Estimates, from a fitted model

For each compound: ML-estimated Debye temperature [K]; ML-estimated atomic volume Ω [Å^3]; ML-estimated highest optical phonon frequency [cm⁻¹]; ML-estimated rigidity modulus [gigapascals]
EuSi2Pt2: 230, 17.69, 368, 48.1
SiRu2Rh: 380, 12.97, 312, 115
LaTa2Al20: 430, 17.43, 399, 58
Ti2Ni0.5Co0.5: 370, 14.67, 308, 49.6
Ba3SrCo8Si6Ge2: 340, 18.38, 413, 49.5
LaYSSeO: 280, 22.1, 453, 38.6
MnEu2As2: 230, 26.3, 211, 30.4
CeMnSi3: 400, 16.99, 435, 70
SnMnSb2: 220, 25.6, 168, 25.8
Nb0.4Co2.6: 460, 11.88, 295, 85
CuBi2Te2S2O14: 280, 14.02, 1168, 25.0
Nb5Ge1.18B1.82: 520, 14.53, 559, 142
AlZr3CN: 540, 15.16, 599, 113
Be3Ga2Si6O18: 730, 11.71, 1189, 73
Mo2MgSi2C: 490, 13.58, 619, 109
La0.96Nd0.04Cu0.4Te2: 210, 29.7, 177, 26.7